However they are worded, all statements below give machine-learned estimates of the named method's results, not calculations or measurements. Some random noise has been added.

For substitutional O on the Se site in the first coordination shell of the Pd adatom in monolayer tungsten diselenide, ML-estimated HSE06 gives the binding energy (drop in energy from two distant neutral defects to one neutral pair) as about 0.7 eV.
Applied to interstitial Cu next to interstitial Ta in monoclinic ZrO2 (P21/c), ML-estimated HSE06 gives the binding energy (neutral pair from neutral constituents, positive if bound) as 0.32 eV.
With the ML-estimated r²SCAN functional, the segregation energy (final minus initial energy as the dopant leaves the semiconductor interior for the best interface site) for the cobalt disilicide/germanium(100) interface with Sb at a site normally held by Ge (remark: an idealized interface) works out to about -1.4 eV.
[ML-estimated r²SCAN] The best-site segregation energy for one Pt atom in an interstitial position at the interface between Hf2Cu and silicon(110) (remark: an idealized interface) is -3.22 eV.
Turning to the Al interstitial at the plane of contact between tungsten and silicon(100) (remark: an idealized interface), the ML-estimated r²SCAN dopant segregation energy (best interface site relative to the semiconductor interior, negative if the interface is preferred) amounts to -2.05 eV.
For reference, the ML-estimated r²SCAN interfacial segregation energy for interstitial Ti at the junction of amorphous calcium oxide and silicon(100) (remark: an idealized interface; a learned potential made the glass) is about -0.4 eV.
The entry for Ta at an interstitial site added to the dopant-decorated vacancy GeV in Si records the ML-estimated HSE06 attachment energy (one extra neutral interstitial joining a neutral cluster, positive if bound) as about 3.48 eV.
